These calculated values have been blurred a little, so none is exact.

With approximate DFT-HSE06, the segregation energy E_seg from the InP interior for F as an interstitial at the interface of In0.5Al0.5As on InP(001) (1.43×10¹⁴ per cm²) is -0.79 eV.
The approximate r2SCAN (Ansatz, relaxing) data give the per-defect segregation energy for the Ru (10-11) grain boundary with O at interstitial site 1 as -1.27 eV.
The band offset shift (Ge − Si) obtained with approximate DFT-r2SCAN for interstitial O at the Ge/Si(110) interface (0.8×10¹⁴ atoms/cm²) is 0.02 eV.
The short answer is that the approximate r2SCAN+rVV10 with HSE06 band edges Ev(Na3PaF8) - Ev(ZnO) for I4/mmm Na3PaF8(001) on P63mc ZnO(11-20) is about -2.56 eV.
For gallium replacing germanium or silicon at the interface between the Ge layer and the Si0.25Ge0.75(001) substrate (1.59×10¹⁴ atoms/cm²) (remark: the alloy is an ordered stand-in), approximate DFT-HSE06 gives the partitioning energy (bulk Ge minus bulk Si0.25Ge0.75) as -0.06 eV.
Result for a rhenium/gallium antimonide (110) stack (remark: this method failed a lab check: a barrier's change between two contacts on one III–V crystal; this method failed a lab check: a barrier's change between two nitrides or other such compounds on Si or Ge), approximate r2SCAN with HSE06 band edges level, hole injection barrier: 0.6 eV.
According to approximate r2SCAN+rVV10, the interfacial work of separation for the indium disilicate (110) (C2/m)/calcium fluoride (111) (Fm-3m) interface equals 1.4 J m⁻².
In approximate DFT-r2SCAN, the GB segregation energy at the energetically preferred site associated with the Ir impurity in Ni at T = 900 K is -0.2 eV.
Method: approximate HSE06 with spin–orbit coupling; property: Ec(GaSb) - Ec(In0.625Al0.375As0.375Sb0.625); structure: the interface of In0.625Al0.375As0.375Sb0.625 with gallium antimonide, pseudomorphic on GaSb(001); value: 0.3 eV.
Property: metastable (-2/-1) thermodynamic transition level above the valence band edge; system: the O(i)-O(i) complex in monoclinic ZrO2; approximate DFT-r2SCAN value: about 1.2 eV.
Within approximate DFT-r2SCAN, the upper bound on the 3D migration barrier for Cr(i) migration in θ-Al2O3 (C2/m, No. 12, 3+ charge state, unpaired electrons: 3) (remark: r2SCAN's barrier changed by +0.47 eV from the smaller supercell to the larger, so it may not be converged in the cell's size; In r2SCAN a form with the displaced host atom further from the guest, or the host further rearranged, lies up to 0.2 eV below the lowest compact form) comes to 2.45 eV.
With approximate DFT-r2SCAN, the 3D migration energy barrier Em for Vac(Co)-mediated Ge(Co) diffusion in hcp Co (P63/mmc, No. 194) is about 0.8 eV.
For the As-for-Si substitution at plane 2, site 3 (4-fold coordinated by Si) in a-Ni0.50Si0.50-on-Si contact sample 4, we find the approximate r2SCAN (VASP, relaxed) ΦBn shift to be about -0.42 eV.
With the approximate HSE06 with spin–orbit coupling functional, the Ec(Si0.59375Ge0.40625) - Ec(Si0.34375Ge0.65625) for Si0.34375Ge0.65625/Si0.59375Ge0.40625 on Si0.5Ge0.5(110) works out to about 0.1 eV.
With exchange and correlation described by approximate DFT-r2SCAN, the (0/+1) thermodynamic transition level above the valence band edge for C on O's site next to C on O's site in monoclinic ZrO2 (P21/c) (remark: a level of C_O–C_O may be missing) is about 3.56 eV.
